Surrogate-model predictions

## β-Ga2O3/β-Al1.5In0.5O3 on β-Al1.25Ga0.75O3(010)
an ML model of a dielectric-dependent hybrid + SOC results
remark: this method failed a lab check
CBM of β-Al$_{1.5}$In$_{0.5}$O$_{3}$ relative to β-Ga$_{2}$O$_{3}$: 0.77 eV

## Cd2TeO [Pna21], (210) surface
ML-r²SCAN results
IP: 5.62 eV